{"compound": "tetragonal ZnGa4Si6Ni4Pt16", "space_group": "P-4m2", "method": "ML-DFT-r2SCAN", "shear modulus μ [GPa]": 71}
{"compound": "MgPbO3", "space_group": "P-31c", "method": "ML-DFT-r2SCAN", "shear modulus μ [GPa]": 62}
{"compound": "rhombohedral KPd2Te3", "space_group": "R-3m", "method": "ML-r2SCAN+rVV10", "shear modulus μ [GPa]": 13.0}
{"compound": "monoclinic BiMn3(BO3)4", "space_group": "C2", "method": "ML-r2SCAN+U", "shear modulus μ [GPa]": 60}
{"compound": "Ge5InAs", "space_group": "P4/mmm", "method": "ML-DFT-r2SCAN", "shear modulus μ [GPa]": 31.3}
{"compound": "tetragonal Ba4Mg3TePdO12", "space_group": "P-4m2", "method": "ML-DFT-r2SCAN", "shear modulus μ [GPa]": 73}
{"compound": "orthorhombic Y4BiPtO2", "space_group": "Cmcm", "method": "ML-r2SCAN+rVV10", "shear modulus μ [GPa]": 40.6}
{"compound": "hexagonal Ca2ZnSSi2", "space_group": "P63/mmc", "method": "ML-DFT-r2SCAN", "shear modulus μ [GPa]": 43.9}
{"compound": "trigonal Pd23AgSb12Te12", "space_group": "P3m1", "method": "ML-DFT-r2SCAN", "shear modulus μ [GPa]": 24.5}
{"compound": "tetragonal Sr2Ca2Sb2S", "space_group": "I4/mmm", "method": "ML-r2SCAN+rVV10", "shear modulus μ [GPa]": 28.6}
{"compound": "Al5As3S3", "space_group": "Cm", "method": "ML-r2SCAN+rVV10", "shear modulus μ [GPa]": 33.1}
{"compound": "monoclinic CrIrAs4", "space_group": "P2/m", "method": "ML-DFT-r2SCAN", "shear modulus μ [GPa]": 85}
{"compound": "Sb2TeBr", "space_group": "R-3m", "method": "ML-r2SCAN+rVV10", "shear modulus μ [GPa]": 11.9}
{"compound": "tetragonal Ti3Mn", "space_group": "P4/mbm", "method": "ML-DFT-r2SCAN", "shear modulus μ [GPa]": 52}
{"compound": "trigonal Hf5AsAu3", "space_group": "P3m1", "method": "ML-r2SCAN+rVV10", "shear modulus μ [GPa]": 54}
{"compound": "orthorhombic LaHfTaO6", "space_group": "Pna21", "method": "ML-DFT-r2SCAN", "shear modulus μ [GPa]": 88}
{"compound": "orthorhombic TbAuAs", "space_group": "Ima2", "method": "ML-r2SCAN+rVV10", "shear modulus μ [GPa]": 41.6}
{"compound": "monoclinic PdAlGeIrTe2", "space_group": "P21/c", "method": "ML-r2SCAN+rVV10", "shear modulus μ [GPa]": 48.0}
{"compound": "monoclinic HgHfPt3O12", "space_group": "P2", "method": "ML-DFT-r2SCAN", "shear modulus μ [GPa]": 47.1}
{"compound": "rhombohedral Ga5As4P", "space_group": "R3m", "method": "ML-r2SCAN+rVV10", "shear modulus μ [GPa]": 51}
{"compound": "orthorhombic Fe7Co3", "space_group": "Cmmm", "method": "ML-DFT-r2SCAN", "shear modulus μ [GPa]": 110}
{"compound": "HfSnO4", "space_group": "P-421m", "method": "ML-DFT-r2SCAN", "shear modulus μ [GPa]": 101}
{"compound": "orthorhombic AgZnBSe3", "space_group": "Pna21", "method": "ML-r2SCAN+rVV10", "shear modulus μ [GPa]": 24.0}
{"compound": "Ca4Ge2Sb2O13", "space_group": "P31m", "method": "ML-r2SCAN+rVV10", "shear modulus μ [GPa]": 70}
{"compound": "Ba2HfMg2AlPt2", "space_group": "R3m", "method": "ML-DFT-r2SCAN", "shear modulus μ [GPa]": 18.0}
{"compound": "CuCdGaSe3", "space_group": "C2221", "method": "ML-r2SCAN+rVV10", "shear modulus μ [GPa]": 23.7}
{"compound": "hexagonal MgZn3B2", "space_group": "P6/mmm", "method": "ML-DFT-r2SCAN", "shear modulus μ [GPa]": 56}
{"compound": "rhombohedral NiIn7Nb8F48", "space_group": "R-3", "method": "ML-DFT-PBEsol", "shear modulus μ [GPa]": 5.2}
{"compound": "hexagonal La3Zr3Si8Ni5Ru3", "space_group": "P63/mmc", "method": "ML-DFT-PBEsol", "shear modulus μ [GPa]": 83}
{"compound": "Al3Hg5Sb3Se3S2", "space_group": "P21/c", "method": "ML-DFT-r2SCAN", "shear modulus μ [GPa]": 13.9}
{"compound": "triclinic Cd2Fe2Ni7SeO14", "space_group": "P-1", "method": "ML-r2SCAN+U", "shear modulus μ [GPa]": 63}
{"compound": "rhombohedral Be4Cu3Ga", "space_group": "R-3m", "method": "ML-DFT-r2SCAN", "shear modulus μ [GPa]": 70}